Machine-learning estimates for real and hypothetical materials (not calculations)

ScAlO3 [Pnma], Mg on Sc's site by ML-r2SCAN with HSE06 band edges (remark: further charges may be stable) -> E_CBM - E(0/−) 5.77 eV
intermetallic Al3VZn8 [R3m] by ML-r2SCAN meta-GGA -> single-crystal elastic constant C33 193 GPa